Estimated by a model fitted to DFT

Crystal & Theory & Remark & Work of separation [J/m²] \\
\hline
P63/mmc Tm(10-11) on I-43d Cu15Si4(110) & ML-r2SCAN+rVV10 & - & 3.34 \\
P63/mmc WS2(0001) on Pnma NdGaO3(110) & ML-r2SCAN+rVV10 & - & 0.44 \\
TiN (100) [Fm-3m]/BaZrO3 (100) [Pm-3m] interface & ML-r2SCAN+rVV10 & this method failed a lab check: work of separation & 2.45 \\
I4/mmm In(110) on P-62m TaN(11-20) & ML-r2SCAN+rVV10 & - & 1.14 \\